Rough figures, taken from calculations and perturbed at random.

Approximate r²SCAN with HSE06 band edges | a LaB₆/Si(111) stack (remark: this method failed its lab check) | p-type barrier height | 0.34 eV
Evaluating the work of adhesion W_adh for rigid separation for a Cu(110) contact to GeSe monolayer (remark: the sheet didn't stay whole) with approximate r²SCAN+rVV10 gives 1.97 J/m2.
The entry for the silicon-vacancy pair (Si(Zn)–V(Zn)) in B4 ZnO records the approximate PBE0 (+/0) donor level above the valence band as about 0.62 eV.
Property: (+/0) donor level below the conduction band; system: S on Ge's site next to interstitial O in diamond-cubic Ge (Fd-3m); approximate hybrid DFT (HSE06) value: 0.4 eV.
Property: segregation energy with respect to a bulk site; system: Ga_Ge at the a-Ti₀.₅₀(Si,Ge)0.50/Si₀.₅Ge₀.₅ contact (plane 3, site 5, 2 Ge + 2 Si neighbours, wide sample 7); approximate r²SCAN (Ansatz, on VASP's structure) value: -0.23 eV.
Within the approximate hybrid DFT (HSE06) approximation, the pairing energy (neutral defects, isolated defects minus complex) for the aluminum-copper pair (Al(Hf)–Cuᵢ) in monoclinic HfO₂ takes the value about 5.16 eV.
Approximate r²SCAN+rVV10 predicts the work of interfacial separation for the TbZn(100) (Pm3̄m)/Al₂O₃(100) (C2/m) interface (remark: this method failed a lab check: work of separation) to be 0.63 J/m2.
The approximate HSE06 (Ansatz, on a learned potential's structure, coarse mesh) E_seg per defect for a (10-13) grain boundary in Ru with S in hole 1 is -0.9 eV.
The approximate DFT (r2SCAN) prediction for the (−/2−) double acceptor level above the valence band of the fluorine-scandium pair (F(O)–Sc(Hf)) in monoclinic HfZrO₄ (#7, atomically ordered alloy) is about 4.56 eV.
Modelling P substituting for Ge in an amorphous Ti₀.₅₀(Si,Ge)0.50 contact film on Si₀.₅Ge₀.₅ (sample 10, site 11, 6 Ti and 2 Si neighbors) with approximate r²SCAN (VASP, relaxed, k points: 4), one finds that the Φ_Bn shift is -0.08 eV.
Density functional theory with approximate r²SCAN+rVV10 with HSE06 band edges puts the E_v(In₂Se₃-tet) - E_v(PbO) for the 2D heterostructure PbO/In2Se3-tet (remark: this method failed a lab check: barrier for holes) at 0.22 eV.
In approximate dielectric-dependent hybrid+SOC, the E_c(β-Al₁.₅In₀.₅O₃) - E_c(β-Ga₂O₃) associated with the interface of β-Ga₂O₃ with β-Al₁.₅In₀.₅O₃, (2̄01) orientation, at the in-plane lattice constant of β-Al₁.₅In₀.₅O₃ is about 1.2 eV.
The value we adopt for the approximate r²SCAN+rVV10 work of interfacial separation of the InSe(0001) (R3m)/CuInSe₂(101) (I4̄2d) interface is about 0.46 J/m2.
